Surrogate-model predictions for real and hypothetical materials (not calculations)

At the ML-r2SCAN meta-GGA level, RbLiTa2O6 (P4/mmm) shows a mean electron mass of 0.49 m_e.
According to ML-HSE06 hybrid DFT, Bi2MgPtO6 (C2/m) has a predicted band gap of 2.61 eV.
According to ML-r2SCAN+rVV10, the (112) surface plane of NaBiSe2 (I4_1/amd) has a surface energy of 0.42 J/m2.
At the ML-HSE06 hybrid DFT level, the (11-2) surface plane of Zn3Te2O9 (P2_1/m) (from the bulk band edges) shows an ionization energy of 8.49 eV.
At the ML-HSE06 hybrid DFT level, the (11-20) surface plane of La3ScO6 (R-3) (from the bulk band edges) shows an ionization energy of 4.78 eV.
According to ML-r2SCAN meta-GGA, the (210) surface plane of RhAu3 (Pnma) has a surface energy of 1.15 J/m2.
According to ML-DD-RSH-CAM, Ti vacancy in Na2TiN2 (R3) (remark: further charges may be stable) has a transition level above valence band (0/-1) of 2.61 eV.
According to ML-HSE06 hybrid DFT, NaBaBi (P-62m) has a predicted band gap of 0.88 eV.
According to ML-r2SCAN meta-GGA, a single In ↔ P site swap in Rb3InP2 (P-1) (charge: 0) has an energy to exchange two nearby atoms of 1.44 eV.
According to ML-r2SCAN+rVV10 with HSE06 band edges, Pb (111)/PbI2 monolayer (remark: this method failed a lab check) has an electron barrier of -0.30 eV.
According to an ML model of a learned potential, amorphous Ge24Sb27Se11Te38 has a density of 5.61 g/cm³.
According to ML-HSE06 hybrid DFT, Tl3Sr2US6 (C2/m) has a predicted band gap of 2.31 eV.
According to ML-r2SCAN with HSE06 band edges, Hf2Ga on GaP(001) (remark: this method failed a lab check) has an electron barrier of 1.02 eV.
At the ML-r2SCAN meta-GGA level, MgCdGe2N4 (I-4) shows a static permittivity of 10.0.
At the ML-r2SCAN+rVV10 with HSE06 band edges level, ZnGeO3 (0001) grown on PbSe (111) shows a valence offset (film less substrate) of -3.27 eV.
According to ML-r2SCAN meta-GGA, Ba4Be48InCu3 (Fm-3c) has a bulk modulus of 86 GPa.